Ir2TiV [No. 63] by ML-DFT-r2SCAN => imaginary part of the dielectric constant due to interband transitions at 1.5 eV 34.2
Pt3Sc2Ti [No. 71] by ML-DFT-r2SCAN => imaginary part of the dielectric constant due to interband transitions at 1.5 eV 25.1
GaSbV6 [No. 200] by ML-DFT-r2SCAN => imaginary part of the dielectric constant due to interband transitions at 1.5 eV 36.2
ZrScTi7Co5Si2 [P-31m] by ML-DFT-r2SCAN => imaginary part of the dielectric constant due to interband transitions at 1.5 eV 27.9
Al3CuRh2 [No. 65] by ML-DFT-r2SCAN => imaginary part of the dielectric constant due to interband transitions at 1.5 eV 13.7
Nb3V8Zr [No. 156] by ML-DFT-r2SCAN => imaginary part of the dielectric constant due to interband transitions at 1.5 eV 41.3
GeP2Rh2 [No. 63] by ML-DFT-r2SCAN => imaginary part of the dielectric constant due to interband transitions at 1.5 eV 19.2
Y6PtSe2S3 [C2/m] by ML-DFT-r2SCAN => imaginary part of the dielectric constant due to interband transitions at 1.5 eV 13.1
Ga8Hf [No. 139] by ML-DFT-r2SCAN => imaginary part of the dielectric constant due to interband transitions at 1.5 eV 56.4
Au3Ba2Mg6 [No. 65] by ML-DFT-r2SCAN => imaginary part of the dielectric constant due to interband transitions at 1.5 eV 19.6
MnAl5Zn2Si2Ir5 [P2/m] by ML-DFT-r2SCAN => imaginary part of the dielectric constant due to interband transitions at 1.5 eV 17.5
Y24Al5Ga4Ru15 [P1] by ML-DFT-r2SCAN => imaginary part of the dielectric constant due to interband transitions at 1.5 eV 26.3
ordered Ba0.25Sr0.75In3GaPt [No. 63] by ML-DFT-r2SCAN => imaginary part of the dielectric constant due to interband transitions at 1.5 eV 31.3
SrLa2RuC4 [C2/m] by ML-DFT-r2SCAN => imaginary part of the dielectric constant due to interband transitions at 1.5 eV 13.6
PdS2SeY4 [No. 10] by ML-r2SCAN+rVV10 => imaginary part of the dielectric constant due to interband transitions at 1.5 eV 9.7
Pu3AlIn4Ge2Pd16 [Cmmm] by ML-DFT-r2SCAN => imaginary part of the dielectric constant due to interband transitions at 1.5 eV 27.4